Machine-learning estimates, not calculations

Compound; Method; Remark; Work of separation W_sep [J m-2]
P-3m1 BaMg2Bi2(10-11) on Pnma InSbS3(001); surrogate r2SCAN+rVV10; -; 0.5
rhombohedral YI3 (0001) on a tetragonal CaMoO4 (112) substrate; surrogate r2SCAN+rVV10; -; 0.25
Pt3Sn (111)/TiN (110) (rock salt structure); surrogate r2SCAN+rVV10; this method has passed no lab check, and failed one on pairs that react; 3.19
cubic Ta (110) on a cubic PbTiO3 (100) substrate; surrogate r2SCAN+rVV10; this method failed a lab check: work of separation; 3.25
cubic YH2 (111) on a cubic RhSi (111) substrate; surrogate r2SCAN+rVV10; -; 3.2
C2 Ni5Ge3(100) on Pnma PtSi(100); surrogate r2SCAN+rVV10; -; 3.53
cubic PrCd (100) on a tetragonal BaTiO3 (100) substrate; surrogate r2SCAN+rVV10; this method failed a lab check: work of separation; 2.83
rhombohedral Ni3Se2 (10-11) on a cubic KBr (100) substrate; surrogate r2SCAN+rVV10; this method failed a lab check: work of separation; 0.28